Zr2BIr (R3m) / ML-r2SCAN / absorptive part of the interband relative permittivity at 3 eV: 16